Ti₂Si₄NO₁₂ (P1̄) by ML-r²SCAN+rVV10 → compression modulus 56 GPa